Machine-learning estimates, not calculations

Task: estimate the ML-HSE06 hybrid DFT result for a defect pair of a N-for-P substitution and interstitial Cu in InP.
Answer: binding energy of the complex for neutral pair from neutral constituents (energy cost of separating the pair) 0.12 eV

Task: estimate the ML-estimated HSE06 hybrid DFT result for a defect pair of a N-for-O substitution and a P-for-O substitution in cubic Y2O3 (remark: shallow levels aren't counted).
Answer: (0/+) donor level above the valence band 3.11 eV